Machine-learning estimates, not calculations

Q: What does ML-r²SCAN+rVV10 give for titanium aluminide (101) in contact with zirconium silicate (101) (remark: this method failed a lab check: a work of adhesion's change between two substrates)?
A: The separation work is 1.73 J m-2.

Task: estimate the ML-r²SCAN+rVV10 result for magnesium silicon nitride (010)/boron subphosphide (10$\bar{1}$1).
Answer: ideal work of separation (W$_{sep}$) 2.35 J m-2

Task: estimate the ML-r²SCAN+rVV10 result for silver(111)/lutetium niobate (010) (remark: this method failed a lab check: work of separation).
Answer: ideal work of separation (W$_{sep}$) 0.5 J m-2

Task: estimate the ML-r²SCAN+rVV10 result for niobium(100)/hafnium dodecaboride (100).
Answer: ideal work of separation (W$_{sep}$) 5.33 J m-2